formula & functional & remark & Young's modulus [GPa] \\
\hline
As$_{45}$In$_{8}$Se$_{47}$ glass & ML-r2SCAN+rVV10 & a learned potential made the glass & 19.9 \\